Estimated by a model fitted to DFT

We ran ML-predicted r²SCAN+rVV10 on TiRu(100) deposited on ZnTe(100) (remark: this method failed a lab check: work of separation) and found that its work of separation is 2.08 J/m2. When YPt₃(111) deposited on Ac(110) is calculated with ML-predicted r²SCAN+rVV10, the work of separation is 2.84 J/m2. We ran ML-predicted r²SCAN+rVV10 on Pnma ZrPtGe(001) on R-3m Ba2PCl(0001) (remark: this method failed a lab check: work of separation) and found that its work of separation is 0.82 J/m2. When WP₂(010) deposited on NiAs(101̄0) is calculated with ML-predicted r²SCAN+rVV10, the work of separation is 1.24 J/m2. When Cu₂GeS₃(010) deposited on RbSmO₂(0001) is calculated with ML-predicted r²SCAN+rVV10, the work of separation is 0.46 J/m2. We ran ML-predicted r²SCAN+rVV10 on Fd-3m MgCu2(110) on P63/mmc Ru(0001) and found that its work of separation is 3.74 J/m2. We ran ML-predicted r²SCAN+rVV10 on P21/c MoO2(10-1) on I41/amd ScPO4(110) (remark: this method failed a lab check: work of separation) and found that its work of separation is 0.87 J/m2. We ran ML-predicted r²SCAN+rVV10 on Pm-3m RuAl(110) on P4mm BaTiO3(210) (remark: this method failed a lab check: work of separation) and found that its work of separation is 1.75 J/m2. When PbTe(100) deposited on NiF₂(100) is calculated with ML-predicted r²SCAN+rVV10, the work of separation is 0.52 J/m2. We ran ML-predicted r²SCAN+rVV10 on Re(0001) deposited on cubic HfO₂(111) (remark: this method failed a lab check: work of separation) and found that its work of separation is 1.35 J/m2. When Cu(111) on VSi2(0001) (C40 structure) is calculated with ML-predicted r²SCAN+rVV10 (remark: this method has passed no lab check, and failed one on pairs that react), the work of separation is 3.22 J/m2. We ran ML-predicted r²SCAN+rVV10 on CaNb₂O₄(010) deposited on BiNbO₄(100) and found that its work of separation is 1.71 J/m2. When TiAl₃(112) deposited on YB₂(101̄1) is calculated with ML-predicted r²SCAN+rVV10, the work of separation is 2.56 J/m2. We ran ML-predicted r²SCAN+rVV10 on Ru(0001) deposited on CaH₂(100) (remark: this method failed a lab check: work of separation) and found that its work of separation is 2.3 J/m2. When Fm-3m Cu(110) on Pbca PdSe2(001) is calculated with ML-predicted r²SCAN+rVV10 (remark: this method failed a lab check: work of separation), the work of separation is 1.41 J/m2. When N-ended Ti₃AlN(111) (antiperovskite structure) with an Ir(001) overlayer is calculated with ML-predicted r²SCAN+rVV10 (remark: this method has passed no lab check, and failed one on pairs that react), the work of separation is 5.06 J/m2.